Calculated results with some random noise added

BeO (P6_3mc, hexagonal), diffusion of interstitial sulfur, wurtzite, +2 charge state by approximate r2SCAN meta-GGA -> migration barrier (along [1 1 0]) 0.53 eV
ZrO2 (P21/c), Ar migration by the interstitial mechanism, monoclinic, charge 0 by approximate r2SCAN meta-GGA -> migration barrier (within the (1 0 0) plane) 2.01 eV
C (Fd-3m, cubic), diffusion of interstitial silver, diamond-cubic, +1 charge state by approximate r2SCAN meta-GGA -> migration barrier (in all three dimensions) 3.8 eV
Ti (P6_3/mmc, hexagonal), diffusion of interstitial oxygen, hcp by approximate r2SCAN meta-GGA -> migration barrier (in all three dimensions) 2.17 eV
S2W (P6_3/mmc, hexagonal), diffusion of interstitial calcium, bulk 2H, +2 charge state by approximate HSE06 hybrid DFT (remark: r2SCAN's barrier changed by -0.29 eV from the smaller supercell to the larger, so it may not be converged in the cell's size) -> migration barrier (within the (0 0 1) plane) 1.75 eV
O3Sc2 (Ia-3, cubic), diffusion of interstitial indium, bixbyite, +1 charge state by approximate HSE06 hybrid DFT -> migration barrier (in all three dimensions) 0.94 eV
BN (F-43m, cubic), diffusion of interstitial phosphorus, zinc-blende, +1 charge state by approximate r2SCAN meta-GGA (remark: At the highest saddle the closed shell isn't the lowest electronic state) -> migration barrier (in all three dimensions) 4.17 eV
InP (F-43m), Pd migration by the interstitial mechanism, zinc-blende, charge 0 by approximate HSE06 hybrid DFT -> migration barrier (in all three dimensions) 0.77 eV
Ga2O3 (C2/m, monoclinic), diffusion of interstitial helium, β-phase, neutral by approximate HSE06 hybrid DFT -> migration barrier (along [0 1 0]) 0.29 eV
Si, diffusion of interstitial lanthanum, +3 charge state by approximate r2SCAN meta-GGA (remark: At the highest saddle the closed shell isn't the lowest electronic state; If the spin changes on the way, to 2 unpaired electrons, the barrier in r2SCAN could be as low as 0.94 eV; If the spin changes on the way, to 2 unpaired electrons, the barrier in HSE06 could be as low as 1.17 eV) -> migration barrier (in all three dimensions) 0.88 eV
BAs (F-43m), Co migration by the interstitial mechanism, zinc-blende, charge +1, unpaired electrons: 2 by approximate HSE06 hybrid DFT -> migration barrier (in all three dimensions) 1.97 eV
La2O3 (P-3m1, trigonal), diffusion of interstitial germanium, hexagonal, +4 charge state by approximate r2SCAN meta-GGA (remark: The lowest form's or the saddle's largest moves, in the smaller cell and then in HSE06, add up to over 0.8 Å, so HSE06's value is less sure) -> migration barrier (within the (0 0 1) plane) 1.73 eV
N2OSi2 (Cmc2_1, orthorhombic), diffusion of interstitial phosphorus, orthorhombic, +1 charge state by approximate HSE06 hybrid DFT -> migration barrier (along [0 0 1]) 1.32 eV
HfO2 (Pca21), Zr migration by the interstitial mechanism, polar orthorhombic, charge +2, unpaired electrons: 2 by approximate HSE06 hybrid DFT (remark: The search reached its limit of time before it had tried every likely hop, so a lower path is likelier than usual; r2SCAN's barrier changed by +0.51 eV from the smaller supercell to the larger, so it may not be converged in the cell's size; If the spin changes on the way, to 0 unpaired electrons, the barrier in r2SCAN could be as low as 2.00 eV; If the spin changes on the way, to 0 unpaired electrons, the barrier in HSE06 could be as low as 2.05 eV) -> migration barrier (within the (0 1 0) plane) 2.62 eV
SeZn, diffusion of interstitial antimony, +3 charge state by approximate r2SCAN meta-GGA -> migration barrier (in all three dimensions) 0.28 eV
SiC (F-43m), Zn migration by the interstitial mechanism, 3C, charge +2 by approximate r2SCAN meta-GGA -> migration barrier (in all three dimensions) 1.86 eV
OZn, diffusion of interstitial fluorine, -1 charge state by approximate r2SCAN meta-GGA -> migration barrier (within the (0 0 1) plane) 0.47 eV
O2Sn (P4_2/mnm, tetragonal), diffusion of interstitial bromine, rutile, +1 charge state by approximate r2SCAN meta-GGA -> migration barrier (along [0 0 1]) 0.08 eV
Cu, diffusion of interstitial helium by approximate r2SCAN meta-GGA -> migration barrier (in all three dimensions) 0.02 eV
ZnTe (F-43m), In migration by the interstitial mechanism, zinc-blende, charge +1 by approximate HSE06 hybrid DFT (remark: The lowest form's or the saddle's largest moves, in the smaller cell and then in HSE06, add up to over 0.8 Å, so HSE06's value is less sure) -> migration barrier (in all three dimensions) 0.89 eV
TiO2 (I41/amd), Ag migration by the interstitial mechanism, anatase, charge +1 by approximate r2SCAN meta-GGA -> migration barrier (in all three dimensions) 1.17 eV
Ge, diffusion of interstitial nitrogen, +1 charge state by approximate HSE06 hybrid DFT (remark: The final single points moved r2SCAN's barrier by -0.13 eV, so it depends on the k-points, or on which electronic state a run finds) -> migration barrier (in all three dimensions) 0.64 eV
O4SiZr (I4_1/amd, tetragonal), diffusion of interstitial chromium, zircon-type, +3 charge state, unpaired electrons: 3 by approximate r2SCAN meta-GGA -> migration barrier (along [0 0 1]) 1.47 eV
AlAs, diffusion of interstitial boron, +1 charge state by approximate HSE06 hybrid DFT -> migration barrier (in all three dimensions) 0.13 eV
Ni (Fm-3m), Ta migration by the vacancy mechanism, fcc, on Ni's site, paired with a vacancy of Ni by approximate r2SCAN meta-GGA -> migration barrier (in all three dimensions) 0.77 eV
ordered Si0.5Ge0.5 (F-43m, cubic), diffusion of interstitial carbon, ordered zinc-blende, neutral by approximate r2SCAN meta-GGA -> migration barrier (in all three dimensions) 0.79 eV